Estimates from a network trained on simulations for known or invented materials:

Ba4GeN2 in Cmcm, No. 63
functional: ML-r²SCAN
plasma frequency: 1.23 eV